# Estimates from a network trained on simulations for known or invented materials

We ran ML-r2SCAN shifted to the HSE06 gap on CdZnO2 (space group Pna21) and found that its estimated onset above band gap is 0.00 eV.
When BeIn<sub>2</sub>Se<sub>2</sub>Te<sub>2</sub> (space group No. 5) is calculated with ML-r2SCAN+rVV10 and r2SCAN, the largest longitudinal d is 4 pC/N.